Estimates, from a fitted model

Columns: ML-estimated C_11 [gigapascals]; ML-estimated volume modulus [gigapascals]; ML-estimated average volume per atom [Å³]; ML-estimated melting point [K]; ML-estimated Debye temperature θ_D [kelvin]
Cu2PdO is 175 130 12.36 1314 234
O7Yb2Zr2 is 326 182 12.62 2542 506
Ba3Al2Ge3O12 is 147 93 14.82 1804 416
Ge1.29Pt2.71 is 270 198 16.04 1466 233
As0.9975B0.0025 is 122 40.5 21.8 859 277
Cs2RbNiPdCl7 is 25.0 16.3 29.1 741 151
Sb6Mo3Te is 182 112 22.5 1456 280
I4/mmm LuNi2B2P is 294 186 11.40 1883 400
FeI3 is 24.7 12.8 35.6 619 120
Tm2Pt2O7 is 371 217 11.67 2018 390
K3CaNi3Cl11 is 40.4 23.2 24.6 874 228
C19Eu7.5Yb7.5 is 162 82 16.18 1681 270
CdO2 is 188 131 12.43 1272 370
Y2CrN3 is 296 166 12.70 2183 555
Pr2SBr4 is 60 35.2 28.7 1130 186
Br3F6ScSr3 is 95 49.8 19.19 1230 275
Ti1.86Ni0.14 is 142 106 17.06 1506 311
Co1.8Sn0.25La0.75 is 129 91 17.52 1375 238
Be3P2 is 189 98 12.79 1981 751
NaCaF3 is 118 57 13.81 1274 465
CrNiCoS0.11Si0.89 is 275 193 11.50 1541 440
P6_3mc CsGd3F10 is 110 65 15.42 1319 290
BiGeF5 is 61 31.8 15.49 665 226
MnReV is 344 244 13.29 1977 389